Compound; Space group; Case; Method; Remark; Result
In2AlAsTe3; Cm, #8; -; ML-HSE06; -; reflectance below the gap 0.246
BaSrPb2S6; Pmc21; -; ML-r2SCAN; -; formation energy with spin-orbit coupling -1.17 eV/atom
Sc3Pd4Cr; I4/mmm, #139; -; ML-r2SCAN; -; absorption of a small sphere in water (700 to 1350 nm) 6.61 μm²/μm³
Pd2Mg; I4/mmm, #139; -; ML-r2SCAN; -; resistivity times mean free path along worst axis 12.0 ×10⁻¹⁶ Ω m²
Zr2ScGa2; Cmmm, #65; -; ML-r2SCAN; -; resistivity times mean free path 15.9 ×10⁻¹⁶ Ω m²
Ba2Sr4Mg2In2Rh; Cmcm; -; ML-r2SCAN; -; resistivity times mean free path along worst axis 58 ×10⁻¹⁶ Ω m²
Fe4Ir3Tc; Pmmm, #47; -; ML-r2SCAN; -; states at the Fermi level 0.509 per eV per atom
AgMg2AlTe4; I-42m, #121; H(i) center, under the most favorable growth conditions for the defect; ML-r²SCAN+rVV10 with HSE06 band edges; further charges may be stable; formation energy with Fermi level at valence band top (charge -1) 3.05 eV